At the ML-r2SCAN+rVV10 level, chalcopyrite BeGeAs2 (remark: without LO-TO splitting) shows a highest zone-center phonon of 550 cm-1.

At the ML-r2SCAN+rVV10 level, Ge2N3H [Cmc21] (remark: without LO-TO splitting) shows a highest zone-center phonon of 3233 cm-1.

According to ML-r2SCAN meta-GGA, AgBrF6 [R-3] (remark: without LO-TO splitting) has a highest zone-center phonon of 521 cm-1.

At the ML-r2SCAN meta-GGA level, TiLi2S3 [#12] (remark: without LO-TO splitting) shows a highest zone-center phonon of 385 cm-1.

According to ML-r2SCAN0, In3Sr2B5O14 [#2] (remark: without LO-TO splitting) has a highest zone-center phonon of 1433 cm-1.

According to ML-r2SCAN+U, TmAg2O4 [#227] (remark: without LO-TO splitting) has a highest zone-center phonon of 588 cm-1.

According to ML-r2SCAN meta-GGA, Cs9Ga5Sb2O15 [C2/m] (remark: without LO-TO splitting) has a highest zone-center phonon of 785 cm-1.

At the ML-r2SCAN meta-GGA level, VBiTeO6 [#18] (remark: without LO-TO splitting) shows a highest zone-center phonon of 906 cm-1.

At the ML-HSE06 hybrid DFT level, Sr5Al6O14 [P21/c] (remark: without LO-TO splitting) shows a highest zone-center phonon of 909 cm-1.

At the ML-r2SCAN+rVV10 level, C15H13FO2 [#2] (remark: without LO-TO splitting) shows a highest zone-center phonon of 3183 cm-1.

According to ML-HSE06+D3, AlAuSe2 [#122] (remark: without LO-TO splitting) has a highest zone-center phonon of 380 cm-1.

At the ML-PBEsol+U level, FeCu2Sr2F12 [#2] (remark: without LO-TO splitting) shows a highest zone-center phonon of 561 cm-1.

At the ML-PBEsol+U level, Sm2Zr2O7 [Fd-3m] (remark: without LO-TO splitting) shows a highest zone-center phonon of 758 cm-1.

According to ML-r2SCAN meta-GGA, Cs3Pb2(CaO3)3I [C2/m] (remark: without LO-TO splitting) has a highest zone-center phonon of 639 cm-1.

According to ML-r2SCAN meta-GGA, lutetium oxyhydroxide (LuO(OH)) [#11] (remark: without LO-TO splitting) has a highest zone-center phonon of 3775 cm-1.

According to ML-r2SCAN meta-GGA, NbTlB2O6 [#33] (remark: without LO-TO splitting) has a highest zone-center phonon of 1481 cm-1.